These calculated values have been blurred a little, so none is exact

formula  symmetry  system  theory  remark  result
beta-Ga2O3  C2/m  complex of the oxygen vacancy and a vacant oxygen site  approximate HSE06  -  location of ε(+2/0) above the valence band edge 2.7 eV
alpha-Al2O3  R-3c  single C atom replacing O immediately neighbouring one Ti atom in place of a host Al atom  approximate HSE06  C_O–Ti_Al(+4) may not be converged  +4/+3 level relative to the VBM 1.74 eV
zinc-blende ZnSe  F-43m  In_Zn-V_Se pair  approximate HSE06  -  transition level for +3/+1 relative to the VBM 0.62 eV